Machine-learning estimates, not calculations

wurtzite BeO, nearest-neighbour configuration of the Na_i defect and an empty O lattice site
functional: surrogate HSE06
remark: shallow levels aren't counted
energy of the -1/-3 transition above the valence band top: 8.49 eV

rutile SnO2, Be replacing a Sn atom paired with substitutional Nb on the Sn sublattice
functional: surrogate HSE06
fixed-charge binding energy for Be_Sn(-1) + Nb_Sn(+1) → Be_Sn–Nb_Sn(0): 0.94 eV

Si-I, complex of interstitial N and the Pd-on-Si substitution at nearest-neighbour separation
functional: ML-estimated HSE06
remark: shallow levels aren't counted
+1/0 level, VBM-referenced: 0.38 eV

α-Al2O3, Be_Al-Mg_Al pair
functional: ML-predicted HSE06
binding energy with pair and constituents neutral: 0.88 eV

ceria (CeO2) [Fm-3m], Si substituting for Ce next to Nb on the Ce sublattice
functional: estimated HSE06
pair binding energy at total charge -1: 0.29 eV

wurtzite GaN, Al on the Ga site next to interstitial C
functional: ML-estimated HSE06
remark: shallow levels aren't counted
energy of the +2/+1 transition above the valence band top: 1.17 eV

4H-SiC [P63mc], 1NN complex of Be substituting for Si with Cu substituting for C
functional: estimated HSE06
binding energy (positive if they attract) (Be_Si(-1) + Cu_C(+1) → Be_Si–Cu_C(0)): 2.8 eV

cubic Sc2O3, Zr at a site normally held by Sc with a single Ga atom replacing Sc as its nearest neighbour
functional: ML-HSE06
binding energy associated with Ga_Sc(0) + Zr_Sc(-1) → Ga_Sc–Zr_Sc(-1): 0.57 eV

alpha-quartz SiO2, single Li atom replacing Si and As at a site normally held by Si on neighbouring sites
functional: surrogate HSE06
remark: shallow levels aren't counted
transition level below conduction band (0/-1): 4.93 eV

tetragonal SrTiO3, complex of Ga at a Sr site and a Sc atom occupying a Ti site
functional: surrogate HSE06
remark: shallow levels aren't counted
transition level below conduction band (0/-2): 0.16 eV

GaSb [F-43m], -4 state of Sr on the Ga site paired with a Ga vacancy, zinc-blende
functional: ML-predicted r2SCAN
long-range migration barrier: 2.25 eV

zinc-blende SiGe, Ag on Ge's site next to As on Si's site, an ordered alloy
functional: surrogate HSE06
binding energy of the complex formed via Ag_Ge(0) + As_Si(+1) → Ag_Ge–As_Si(+1): 0.52 eV